Predictions of a model fitted to DFT for possibly hypothetical materials

Crystal; Space group; Functional; εs
CaMgNbN₃; Pbam, no. 55; ML-r²SCAN; 21.8
Sr3SnN; C2/m; ML-HSE; 23.1
Mg3InCrO6; R-3c; ML-r2SCAN+U and HSE06; 12.8
Bi₈Te₂₁As₈Se₃; P2₁/c, no. 14; ML-r2SCAN and r2SCAN+rVV10; 74
CsTlEr₄Ta₂W₄O₂₄; P1̄, no. 2; ML-PBE0; 11.6
SrCa5W2O12; R3; ML-HSE; 17.5
ZnMg5Ta2O2N6; Pm; ML-r²SCAN; 30.2
NaTlO₂; R3̄m, no. 166; ML-r²SCAN; 14.4
LiCdF₃; P6₃22, no. 182; ML-PBE0; 8.0
V₄O₇; P1̄, no. 2; ML-PBEsol+U; 27.7
Ca3TiO5; R-3m; ML-r²SCAN; 20.7
C14H12CoN4; C2/c; ML-r2SCAN+rVV10 and HSE06; 3.71
MgNiSi2O6; P21/c; ML-r2SCAN+U and HSE06; 6.8
CdCN2; I-4m2; ML-r²SCAN; 9.3
SrMnS2; P21/c; ML-r2SCAN and r2SCAN+rVV10; 11.0
Rb₁₁HfBi₆PbClO₁₆; P1̄, no. 2; ML-r²SCAN; 10.6
FeSbO₄; P2/c, no. 13; ML-r2SCAN+U, with HSE06's ε∞; 15.1
Na2Ca2Mn3GaS8; Cmc21; ML-r²SCAN; 11.9
LaMnCu2O5; P1; ML-r2SCAN and HSE06; 17.1
Ba5Bi4Te9Se2; Cmm2; ML-r2SCAN and r2SCAN+rVV10; 43.2
Ag2TiS3; R-3; ML-HSE; 37.4
NdYSc2O6; P21/m; ML-r²SCAN; 26.0
RbGaH₄; Pnma, no. 62; ML-r²SCAN; 6.6
Ac2Ag2O2TeS; P4mm; ML-r²SCAN; 20.5